# Estimates from a network trained on simulations for possibly hypothetical materials (not first-principles results)

| crystal | symmetry | theory | result |
|---|---|---|---|
| CoSrLi₂O₄ | P2₁, monoclinic | ML-r²SCAN+U and HSE06 | total (electronic + ionic) dielectric constant 11.0 |
| YBiF6 | Fm-3m | ML-r²SCAN | electron effective mass m* 1.09 mₑ |